# Learned estimates of DFT results for real and hypothetical materials

Q: What does ML-r²SCAN give for Al2In (space group No. 63)?
A: The resistivity ρ at 300 K is 6.1 μΩ·cm.

Q: What does ML-GGA-PBEsol give for CoSc6Te5 (space group C2/m)?
A: The resistivity ρ at 300 K is 135 μΩ·cm.

Task: estimate the ML-r²SCAN result for ScB2Fe2 (space group No. 127).
Answer: resistivity ρ at 300 K 39.8 μΩ·cm

Q: What does ML-GGA-PBEsol give for CoNi3B5 (space group No. 107)?
A: The resistivity ρ at 300 K is 22.7 μΩ·cm.

Q: What does ML-GGA-PBEsol give for Ti2IrIn (space group I4/mmm)?
A: The resistivity ρ at 300 K is 55 μΩ·cm.

Q: What does ML-r²SCAN give for GdDyPd2 (space group No. 87)?
A: The resistivity ρ at 300 K is 20.5 μΩ·cm.

Q: What does ML-GGA-PBEsol give for VMn2Si6 (space group No. 21)?
A: The resistivity ρ at 300 K is 73 μΩ·cm.

Q: What does ML-GGA-PBEsol give for MnNi2As2Ru (space group No. 216)?
A: The resistivity ρ at 300 K is 36.6 μΩ·cm.